Predictions of a model fitted to DFT for known or invented materials (not simulated directly).

[ML-r²SCAN] Ga2Cu8AgIr13 in Cmmm: shear modulus G = 100 GPa
[ML-r²SCAN] amorphous Ni48Zn38P14 (remark: a learned potential made the glass): ρ = 7.83 g/cc
[ML-r2SCAN+rVV10] A15 Nb₃Au(100)/hexagonal InN(112̄0) stack (remark: this method failed a lab check): ideal work of separation (W_sep) = 3.53 J m⁻²
[ML-r²SCAN] amorphous SiO2/HfO2 with an oxide layer of 75% Th and 25% Mo (remark: a learned potential made the glass; this method failed a lab check; the HfO2 is largely crystalline): Vt shift = -0.314 V